{"formula": "hexagonal SrAgP", "sg": "P63/mmc, No. 194", "case": "(11-28) surface plane", "xc": "ML-r2SCAN meta-GGA", "surface energy γ [J/m2]": 0.8}
{"formula": "hexagonal TaMo4ReS12", "sg": "P-6, No. 174", "case": "(0001) surface plane", "xc": "ML-r2SCAN+rVV10", "surface energy γ [J/m2]": 0.2}
{"formula": "cubic Hf2TcCo", "sg": "Fm-3m, No. 225", "case": "(001) surface plane", "xc": "ML-r2SCAN meta-GGA", "surface energy γ [J/m2]": 2.6}
{"formula": "orthorhombic PbBrCl", "sg": "Pnma, No. 62", "case": "(114) surface plane", "xc": "ML-r2SCAN meta-GGA", "surface energy γ [J/m2]": 0.2}
{"formula": "Ta5Ga3N", "sg": "P63/mcm", "case": "(10-10) surface", "xc": "ML-r2SCAN meta-GGA", "surface energy γ [J/m2]": 2.2}
{"formula": "Pr2HfS5", "sg": "Pnma", "case": "(102) surface", "xc": "ML-r2SCAN+rVV10", "surface energy γ [J/m2]": 0.9}
{"formula": "orthorhombic RuBrF3", "sg": "Cmc21, No. 36", "case": "(010) surface plane", "xc": "ML-r2SCAN+rVV10", "surface energy γ [J/m2]": 0.1}
{"formula": "tetragonal TiFeCo6", "sg": "P4/mmm, No. 123", "case": "(106) surface plane", "xc": "ML-r2SCAN meta-GGA", "surface energy γ [J/m2]": 2.5}
{"formula": "hexagonal PdTe", "sg": "P63/mmc, No. 194", "case": "(10-10) surface plane", "xc": "ML-r2SCAN+rVV10", "surface energy γ [J/m2]": 0.6}
{"formula": "monoclinic Ni2Co", "sg": "C2/m, No. 12", "case": "(100) surface plane", "xc": "ML-r2SCAN meta-GGA", "surface energy γ [J/m2]": 2.5}
{"formula": "tetragonal HfNb2Si2", "sg": "P4/mbm, No. 127", "case": "(210) surface plane", "xc": "ML-r2SCAN meta-GGA", "surface energy γ [J/m2]": 2.5}
{"formula": "tetragonal Pt3Sn5Ge", "sg": "I-4m2, No. 119", "case": "(102) surface plane", "xc": "ML-r2SCAN meta-GGA", "surface energy γ [J/m2]": 0.7}
{"formula": "Co6Au2N", "sg": "Fm-3m", "case": "(100) surface", "xc": "ML-r2SCAN meta-GGA", "surface energy γ [J/m2]": 1.7}
{"formula": "tetragonal Cs2PtTe4Se12", "sg": "P-4b2, No. 117", "case": "(100) surface plane", "xc": "ML-r2SCAN+rVV10", "surface energy γ [J/m2]": 0.3}
{"formula": "tetragonal ordered CdS0.2Se0.8", "sg": "I-4, No. 82", "case": "(312) surface plane", "xc": "ML-r2SCAN+rVV10", "surface energy γ [J/m2]": 0.5}
{"formula": "MgPdZn", "sg": "R-3m", "case": "(10-14) surface", "xc": "ML-r2SCAN meta-GGA", "surface energy γ [J/m2]": 1.2}